A Cr-on-Cu antisite defect in monoclinic Cr2CuO7 (P2_1, #4) was studied in ML-r2SCAN with HSE06 band edges (remark: further charges may be stable), where its transition level above valence band (0/-1) equals 2.87 eV.

orthorhombic AsRhO3 (Pnma, #62) was studied in ML-r2SCAN, quasi-harmonic to first order, where its mean linear thermal expansion at 300 K by r2SCAN equals 7.2 10⁻⁶/K.